| formula | symmetry | case | theory | remark | result |
|---|---|---|---|---|---|
| Al3 Hf2 Sn1 | P63/mmc | - | ML-r2SCAN | - | free-carrier plasma frequency 3.44 eV |
| SrZrxSn1−xO3 (x = 0.25)/BaHfxTi1−xO3 (x = 0.75) interface (substrate: LaSc0.5In0.5O3(001)) | - | - | an ML model of a dielectric-dependent hybrid + spin-orbit coupling | this method failed a lab check | conduction band offset Ec(second layer) − Ec(first layer) -0.44 eV |
| melt-quenched amorphous HfWTaTiOx (Hf:W:Ta:Ti = 37:28:26:9) | - | - | ML-r2SCAN | a learned potential made the glass | εs 14.9 |
| Ba1 Pd3 S2 Se2 | C2 | - | ML-r²SCAN+rVV10 | - | G-modulus 16.8 GPa |
| La3 Ti5 | C2/m | neutral titanium vacancy, Ti-rich limit | ML-r2SCAN | - | defect formation enthalpy ΔHf 1.04 eV |
| Ca2 Pt9 Sn1 | P4/mmm | - | ML-r2SCAN | - | bulk modulus K 180 GPa |
| crystalline CuRh gate on amorphous Al2O3 | - | - | ML-r2SCAN | a learned potential made the glass | rigid work of separation 1.14 J m⁻² |
| Co3PdAl4 | P-31m | - | ML-r2SCAN | without LO-TO splitting | ω_max(Γ) 383 cm-1 |
| F24 In1 Na6 Tl1 Zn8 | R3 | - | ML-r²SCAN+rVV10 | - | predicted VBM–CBM gap 3.53 eV |
| (001) Ac1 B1 Ba1 S4 surface | P21/m | - | ML-r2SCAN | - | ionization energy 3.83 eV |
| Ac1 Br2 F5 Pb2 | C2/m | - | ML-r2SCAN | - | εs 27.6 |
| bilayer of CuS2I | - | - | ML-r²SCAN+rVV10 | this method failed a lab check | interfacial work of separation 0.274 J m⁻² |
| Zn2SnO4(100) [spinel (110)] covered by IrO2(110) | - | - | ML-r²SCAN+rVV10 | this method failed a lab check | separation work 1.83 J m⁻² |
| As2 S1 Se1 Te1 | P21/m | gallium dopant on a tellurium site | ML-r²SCAN+rVV10 with HSE06 band edges | further charges may be stable | (+/0) thermodynamic transition level above the valence band edge 0.33 eV |
| Y2CuSnTe4S | C2/c | - | ML-HSE06, on the structure from r²SCAN+rVV10 | - | electronic contribution to the relative permittivity at the HSE06 level 12.3 |
| 1L phosphorene/Ti3C2Cl2 interface | - | - | ML-r²SCAN+rVV10 | - | unrelaxed W_sep 0.26 J m⁻² |
| F13 K5 Pb1 Sn1 | Pm-3m | - | ML-HSE06 | - | predicted VBM–CBM gap 5.42 eV |
| (0001) C2 Ga1 N1 Nb4 surface | P-6m2 | - | ML-r2SCAN | - | E_surf 2.34 J m⁻² |
| Li1 P3 Si2 | Cmc21 | - | ML-r2SCAN | - | formation enthalpy -0.38 eV atom⁻¹ |
| Au1 Sn2 Y1 | Cmcm | - | ML-r2SCAN | - | bulk modulus K 77 GPa |
| Ca1 Mg5 Sr2 | I4/mmm | - | ML-r2SCAN | - | bulk modulus K 24.3 GPa |
| Al1 Ir1 Sr1 Zn2 | Imm2 | - | ML-r2SCAN | - | bulk modulus K 77 GPa |
| Al21 Au2 La3 Rh12 Y3 | C2/m | - | ML-r2SCAN | - | bulk modulus K 127 GPa |
| Cu1 F18 Mg2 Ra6 | R-3m | - | ML-r²SCAN and HSE06 | - | εs 11.3 |
| SiO2/HfO2 (amorphous, oxide dipole layer with Bi/Ca = 75/25) | - | - | ML-r2SCAN | a learned potential made the glass; this method failed a lab check; the HfO2 is largely crystalline | ΔVt -0.807 V |
| C9H15N9OZn | Cc | - | ML-r²SCAN+rVV10 | - | formation enthalpy -0.14 eV atom⁻¹ |
| Pr2Zr3WN8 | Pc | (210) surface | ML-r2SCAN | 4f levels left out | ionization energy 4.15 eV |
| Zn(0001) on ThO2(111) (fluorite structure) | - | - | ML-r²SCAN+rVV10 with HSE06 band edges | - | n-type Schottky barrier 2.39 eV |
| amorphous Hf60Mo40 oxide | - | - | ML-r²SCAN+rVV10 | a learned potential made the glass | mass density 7.24 g/cm3 |
| monolayer GaS on VSe2 | - | - | ML-r²SCAN+rVV10 | - | unrelaxed W_sep 0.26 J m⁻² |
| melt-quenched amorphous Ti–Sb–S (22 at.% Ti, 38 at.% Sb and 40 at.% S) | - | - | ML-r²SCAN+rVV10 | a learned potential made the glass | Young's modulus 38.2 GPa |
| melt-quenched amorphous Ga-Y-O-N (cation ratio Ga:Y = 54:46, N/(N+O) = 0.2) | - | - | ML-r2SCAN | a learned potential made the glass | predicted bandgap with tail states 2.94 eV |